Surrogate-model predictions

compound, symmetry, system, functional, result
Si2N2O, Cmc21, "interstitial Fe diffusion, orthorhombic, charge +1", ML-HSE06, migration barrier 0.44 eV
HfO2, Pca21, "N_int in charge state -1, polar orthorhombic", surrogate r2SCAN, migration barrier 0.93 eV
C-type Y2O3, -, S on O's site next to interstitial O, estimated HSE06, binding energy for E_F pinned at the conduction band's bottom 0.28 eV
4H-SiC, -, single La atom replacing Si directly beside the C interstitial, ML-estimated HSE06, neutral binding energy 2.01 eV